Surrogate-model predictions

Within ML-predicted r2SCAN+rVV10, I41md NbAs(001) on P63/mmc Ru(10-11) is found to have a work of separation W_sep of 5.56 J m-2.
a film of tetragonal Hf2Si (101) on rhombohedral RbNdO2 (10-14) was studied in ML-predicted r2SCAN+rVV10 (remark: this method failed a lab check: work of separation), where its work of separation W_sep equals 1.21 J m-2.
a film of C15 MgCu2 (111) on cubic FeNi3 (111) was studied in ML-predicted r2SCAN+rVV10, where its work of separation W_sep equals 3.79 J m-2.
Within ML-predicted r2SCAN+rVV10, a film of orthorhombic SrSn (010) on half-Heusler LiZnN (110) (remark: this method failed a lab check: work of separation) is found to have a work of separation W_sep of 1.11 J m-2.
a film of tetragonal FePd (101) on cubic SrS (100) was studied in ML-predicted r2SCAN+rVV10 (remark: this method failed a lab check: work of separation), where its work of separation W_sep equals 1 J m-2.
a film of hexagonal YCuO2 (10-10) on tetragonal BaWO4 (101) was studied in ML-predicted r2SCAN+rVV10, where its work of separation W_sep equals 0.6 J m-2.
Within ML-predicted r2SCAN+rVV10, P63mc Ru7B3(0001) on P-3m1 MgCl2(0001) (remark: this method failed a lab check: work of separation) is found to have a work of separation W_sep of 0.61 J m-2.
Pnma PdSi(101) on Im-3m Nb(110) was studied in ML-predicted r2SCAN+rVV10, where its work of separation W_sep equals 3.62 J m-2.
Within ML-predicted r2SCAN+rVV10, Y(0001) on HfSiO4(100) (zircon structure) (remark: this method failed a lab check: a work of adhesion's change between two substrates) is found to have a work of separation W_sep of 1.76 J m-2.
a film of cubic VN (100) on hexagonal Zr3Al3C5 (0001) was studied in ML-predicted r2SCAN+rVV10, where its work of separation W_sep equals 2.21 J m-2.
Within ML-predicted r2SCAN+rVV10, a film of WC-type MoP (0001) on hexagonal Y5Ge3 (0001) is found to have a work of separation W_sep of 3.49 J m-2.
a film of ferroelectric orthorhombic HfO2 (110) on orthorhombic Sr3GeO (100) was studied in ML-predicted r2SCAN+rVV10, where its work of separation W_sep equals 1.54 J m-2.